A fitted model's guesses for possibly hypothetical materials:

Mg7Zn10As2Te14 (Fmm2), Te vacancy, in the growth that favours it most by ML-r2SCAN+rVV10 with HSE06 band edges (remark: further charges may be stable) → formation energy at the VBM for charge state 0 2.4 eV
SrMg$_{11}$TiAgPd$_{4}$ (P2, no. 3) by ML-DFT-r2SCAN → cohesive energy with SOC 2.8 eV/atom